A fitted model's guesses for materials that may not exist (not first-principles results).

ML-r2SCAN+rVV10 gives lanthanum europium oxide (La2EuO3) in P-3m1 a plasma frequency ωp of 2.53 eV.
ML-r²SCAN gives Ba8Zn4Sb3N5 in I4/mmm a plasma frequency ωp of 0.80 eV.
ML-r²SCAN predicts that O8Sb3Zr in R-3m has a plasma frequency ωp of 2.32 eV.
ML-r²SCAN gives Fe3Ag2In3 in Immm a plasma frequency ωp of 4.42 eV.
ML-r²SCAN gives Fe3Ga4Ge4Nb9Sr2 in P3m1 a plasma frequency ωp of 1.72 eV.
ML-r²SCAN predicts that Sr6Mg2CuAg9 in Fmmm has a plasma frequency ωp of 4.23 eV.
ML-r²SCAN gives the Mn-Rh-Zn compound MnRh2Zn6 in C2/m a plasma frequency ωp of 4.19 eV.
ML-r²SCAN gives Ge2PtZn in Amm2 a plasma frequency ωp of 5.50 eV.
ML-r²SCAN gives chromium phosphide (Cr2P) in P4/nmm a plasma frequency ωp of 2.41 eV.
ML-r²SCAN predicts that Sc6In2Cu12RuAu9 in R3m has a plasma frequency ωp of 3.45 eV.
ML-r²SCAN predicts that the Co-Pd-Ir compound CoPd6Ir2 in C2/m has a plasma frequency ωp of 3.98 eV.
ML-r²SCAN predicts that the Ca-Cd-Sn compound Ca4Cd3Sn in Pmm2 has a plasma frequency ωp of 3.44 eV.